Surrogate-model predictions

## zircon-type hafnium silicate, Ti–Sr complex (Ti_Si–Sr_Si)
ML-estimated hybrid DFT (HSE06) results
remark: shallow levels aren't counted
acceptor ionization energy (0/−): 2.09 eV

## anatase (titanium dioxide), Cr–I complex (Cr_i–I_O)
surrogate hybrid DFT (HSE06) results
binding energy Eb (energy cost of separating the pair) for EF = Ev + Eg/2: -0.38 eV

## ZrSiO4 [I41/amd], Pd migration by the interstitial mechanism, zircon-type, charge +2
ML-estimated hybrid DFT (HSE06) results
migration barrier: 0.84 eV

## bixbyite indium oxide, Co–C complex (Co_i–C_In)
ML-predicted hybrid DFT (HSE06) results
binding energy Eb (energy cost of separating the pair) for C_In^+ + Co_i^+ → (C_In–Co_i)^2+: 0.84 eV